{"formula": "a-SiO2/a-HfO2 (oxide layer: 50% Rb + 50% Ta)", "xc": "ML-r2SCAN", "remark": "a learned potential made the glass; this method failed a lab check; the HfO2 is largely crystalline", "V_t shift [V]": -1.18}
{"formula": "CoF6MnZn", "sg": "P-31c, No. 163", "xc": "ML-r2SCAN+U", "remark": "without LO-TO splitting", "maximum zone-center phonon frequency (no LO-TO splitting) [1/cm]": 482}
{"formula": "RuZr", "sg": "Pmma", "case": "(100) surface", "xc": "ML-RPBE", "*COOH adsorption energy ΔE from RPBE [eV]": -1.7}
{"formula": "Ta(110) on B-ended TiB2(0001) (aluminium diboride structure)", "xc": "ML-r2SCAN+rVV10", "remark": "this method failed a lab check", "W_sep [J/m2]": 6.6}
{"formula": "Ba0.5Sr0.5Zr0.25Sn0.75O3/Ba0.5Sr0.5TiO3 heterojunction on SrTiO3(001)", "xc": "an ML model of a dielectric-dependent hybrid+SOC", "remark": "this method failed a lab check", "barrier height for holes going from the first layer to the second layer [eV]": -0.9}
{"formula": "AuNaO3", "sg": "Pnma, No. 62", "xc": "ML-r2SCAN, with HSE06's ε∞", "low-frequency dielectric constant": 8}
{"formula": "Nb dissolved in Co (hcp) at 900 K", "xc": "ML-r2SCAN", "Gibbs free energy of grain boundary segregation [eV]": -0.5}
{"formula": "(ZnO)0.639(Al2O3)0.224(Ga2O3)0.136 glass", "xc": "ML-r2SCAN+rVV10", "remark": "a learned potential made the glass", "formation energy [eV atom⁻¹]": -2.2}
{"formula": "Th2Sn2P3O14", "sg": "Cc", "case": "at 300 K", "xc": "ML-r2SCAN", "lattice thermal conductivity κ_pure of isotopically pure material [W/mK]": 1.1}
{"formula": "Ir(100)/ML arsenene", "xc": "ML-r2SCAN+rVV10 with HSE06 band edges", "remark": "this method failed a lab check", "E_c − E_F at the interface [eV]": 1.0}
{"formula": "Ibam Ba2ZnAs2(010) on F-43m InP(110)", "xc": "ML-r2SCAN+rVV10 with HSE06 band edges", "barrier height for holes going from the film to the substrate [eV]": 0.6}
{"formula": "InAlAs (In content 87.5%)/InAlAs (In content 56.25%) heterojunction on GaP(001)", "xc": "ML-HSE06+SOC", "remark": "this method failed a lab check", "barrier height for electrons going from the first layer to the second layer [eV]": 0.4}
{"formula": "In0.8125Ga0.1875As0.1875P0.6875Sb0.125/In0.625Al0.375As on InP(001)", "xc": "ML-HSE06+SOC", "remark": "this method failed a lab check", "barrier height for holes going from the first layer to the second layer [eV]": 0.1}
{"formula": "O4Sr2Zr", "sg": "Pbam, No. 55", "case": "(111) surface plane", "xc": "an ML model of the study of adsorption in HSE06+D4 (starting from r2SCAN's structures)", "F adsorption energy (HSE06+D4) [eV]": 0.0}
{"formula": "In11Ge27Si62 glass (at.%)", "xc": "ML-r2SCAN+rVV10", "remark": "a learned potential made the glass", "modulus of elasticity in tension [GPa]": 91}
{"formula": "Al3Hf2Zr3", "sg": "Immm, No. 71", "xc": "ML-r2SCAN", "shear modulus μ [GPa]": 47}